Estimates, from a fitted model

ML-estimated bandgap [electron-volts]
CuSbPbS1.46Se1.54 is 1.04
SnOsS is 0.91
Eu2V2Cr4Bi2O23 is 1.76
Sr<sub>2.99</sub>Y<sub>0.01</sub>Sb<sub>2</sub> is 1.18
Cs0.2Rb0.8GdS2 is 3.76
GaAg<sub>2</sub>BS<sub>4</sub> is 3.14
Mn<sub>0.8</sub>Zn<sub>0.2</sub>Ga<sub>2</sub>Se<sub>4</sub> is 2.51
Fe<sub>0.0425</sub>Co<sub>0.1275</sub>ZrS<sub>2</sub> is 0.80
Zn2Gd3Ta3O14 is 4.41
CaSn<sub>0.9</sub>Al<sub>0.1</sub>N<sub>2</sub> is 2.45
EuTaCuSe3 is 0.93
TmZn3P3 is 0.86
KZnCl<sub>3</sub> is 6.01
cubic B<sub>0.09</sub>Ga<sub>0.91</sub>As (F-43m, No. 216) is 1.38
Ba1.98Ca0.02NiWO6 is 3.21
Sr1.99Ca0.01NiWO6 is 3.18